amorphous In–Zn–Al–O (27.3 at.% In, 10.1 at.% Zn, 4.6 at.% Al and 58 at.% O)
functional: ML-r²SCAN+rVV10
remark: a learned potential made the glass
formation energy: -1.9 eV/atom

La2SiCl2 (P-3m1)
functional: ML-r²SCAN+rVV10
predicted band gap: 0.5 eV

K₂Ga₂O₇Y₂ (P321)
functional: ML-HSE
predicted band gap: 5.2 eV

Sn₃Al₂Ba₃O₁₂ (I4₁/acd)
functional: ML-r²SCAN
formation energy: -2.6 eV/atom

AuWPtNi₁₆Ta₃ (R3m)
functional: ML-r²SCAN
predicted band gap: 0.0 eV

OsNa₂Rb₃O₆ (C2/m)
functional: ML-r²SCAN
shear modulus: 28 GPa

PbTi₀.₇₅Sn₀.₂₅O₃/SrHfO₃ on a (001) SrTiO₃ substrate
functional: an ML model of a dielectric-dependent hybrid + spin-orbit coupling
remark: this method failed a lab check
hole barrier from the first layer into the second: 1.4 eV

Si (001) contacted by Mo₂C, with interfacial P
functional: ML-r²SCAN
interface energy: 1.2 J/m²

amorphous SiO₂/HfO₂ with a mixed-oxide dipole layer (50% B, 50% Eu)
functional: ML-r²SCAN
remark: a learned potential made the glass; this method failed a lab check; the HfO2 is largely crystalline
threshold shift: -0.34 V

Si10Ag9Sn5Ge6As12 (I-43m)
functional: ML-r²SCAN+rVV10
hole mass: 0.6 m_e

C₅H₇N₃ (P2₁2₁2₁), N-on-C antisite defect (NC)
functional: ML-r²SCAN+rVV10 with HSE06 band edges
remark: further charges may be stable
transition level above valence band (+1/0): 1.1 eV

La4Al3In4Sb3Ir (Cmmm)
functional: ML-r²SCAN
remark: without LO-TO splitting
highest zone-center phonon frequency: 302 cm-1

In₃Ag₂Ba (P6/mmm), (101̄0) face
functional: ML-r²SCAN
adsorption energy of O by r2SCAN: -0.8 eV

PtHfSr₂SeS₆O₂ (Cc)
functional: ML-r²SCAN
mean electron effective mass: 1.0 m_e

Sr₂Mg₂Ba (P4/mbm)
functional: ML-r²SCAN
plasma frequency: 2.5 eV

Ca3NpO6 (R-3)
functional: ML-r²SCAN
static dielectric constant: 11

VSb (Pnma)
functional: ML-r²SCAN
phonon-limited resistivity at 300 K: 79 μΩ cm

ScNiGa2 on Si(111)
functional: ML-r²SCAN
interface energy: 0.5 J/m²

In₂Zn₂Te₅ (C2), (101̄) face, from the bulk band edges
functional: ML-r²SCAN+rVV10
ionization energy: 5.4 eV

Ba3ZrSnTeO9 (R-3c)
functional: ML-HSE
predicted band gap: 3.1 eV

NbTaK₆Se₄S₄ (P1̄)
functional: ML-HSE
predicted band gap: 2.6 eV

Mn₉Sc₂Th (R3̄m), (011̄2) face
functional: ML-r²SCAN
surface energy: 1.6 J/m2

Al0.25Ga0.75P/Al0.9375Ga0.0625As0.75Sb0.25 on GaP(110)
functional: ML-HSE06 + spin-orbit coupling
remark: this method failed a lab check
hole barrier from the first layer into the second: -0.9 eV

Zn₁₂Te₂Se₆SO₃ (P2₁/m)
functional: ML-r²SCAN
mean electron effective mass: 0.16 m_e